These calculated values have been blurred a little, so none is exact.

Note that the approximate HSE06 E<sub>bind</sub> for neutral pair from neutral constituents (isolated defects minus complex) for the C–Cu complex (CAs–CuGa) in zinc-blende gallium monoarsenide (remark: C_As–Cu_Ga(0) may not be converged) is -0.6 eV.
Question: For Au in the Al matrix (T = 750 K), what is the GB segregation free energy in approximate r2SCAN? Answer: about -0.68 eV.
Result for the N–Sc complex (NO–ScHf) in orthorhombic hafnium(IV) oxide (Pca2<sub>1</sub>), approximate r2SCAN level, minimum computed energy of the pair at 4.42 Å relative to the pair at its shortest separation (total charge -2): about -0.2 eV.
Going by approximate HSE06, the metastable (−3/−4) charge transition level below the CBM for the S–vacancy complex (SO–VSi) in alpha-quartz silicon(IV) oxide (remark: S_O–v_Si(-4) may not be converged) should be about 1.36 eV.
The table lists the approximate HSE06 solute energy relative to the main interface site (substituted for Ga, second atomic layer on the GaAs side) for Sn replacing Ga or In at the interface of In<sub>0.5</sub>Ga<sub>0.5</sub>P grown on GaAs(001) (areal density 1.56 × 10¹⁴ cm⁻²) as about 0.0 eV.
For the E<sub>bind</sub> for C<sub>O</sub><sup>-2</sup> + Cu<sub>i</sub><sup>+1</sup> -> (C<sub>O</sub>–Cu<sub>i</sub>)<sup>-1</sup> (isolated defects minus complex) for C on O's site next to interstitial Cu in α-Al2O3 (R-3c) (remark: a level of C_O–Cu_i may be missing), the approximate HSE06 value is 2.21 eV.
Going by approximate HSE06 + SOC, the ΔΦ<sub>Bn</sub> for the phosphorus dopant replacing silicon at film site 1, next to 4 Ti and 1 Si atoms, in sample 1 of an amorphous Ti<sub>0.50</sub>Si<sub>0.50</sub> contact to silicon should be 0.1 eV.
